Estimates, from a fitted model

# ML-estimated average atomic volume [Å³]; ML-estimated Debye temperature Θ_D [kelvin]; ML-estimated Young's modulus E [GPa]
N4Cl4O is 20.1 160 10.2
LiH5MnCNF4 is 9.17 390 38.3
BaCo2As3O4F13 is 13.61 290 48.5
lanthanum manganese aluminum sulfide (La3MnAlS7) is 22.7 280 77
Sr3Ni1.51Al0.49O7 is 13.31 410 126
barium tungsten oxide (Ba11W4O24) is 16.49 270 88
Sm-Co-Pt compound SmCo11Pt is 12.98 360 185
lithium titanium silver fluoride (Li3Ti2Ag3F12) is 12.56 280 43.5